Surrogate-model predictions for possibly hypothetical materials (not simulated directly)

| Formula | Symmetry | Functional | Predicted band gap [eV] |
|---|---|---|---|
| CsHf2O3N | Imm2 | ML-HSE | 4.5 |
| Rb$_{2}$MgHfS$_{4}$ | P2/c, #13 | ML-HSE | 2.8 |